Values estimated by a neural network for real and hypothetical materials (not first-principles results)

Within ML-r2SCAN+rVV10, body-centered cubic Na(110) on top of hexagonal InN(11-20) (remark: this method failed a lab check) is found to have a work of separation of 1.2 J/m².